Machine-learning estimates (not calculations):

ML-r2SCAN gives monoclinic Ba₂(CN₂)Cl₂ in C2/m, monoclinic an effective mass of holes of 6 mₑ. ML-r2SCAN+rVV10 gives orthorhombic Fr₁₂K₂Tl₂H₃Br₁₇ in Imma, orthorhombic an effective mass of holes of 7 mₑ.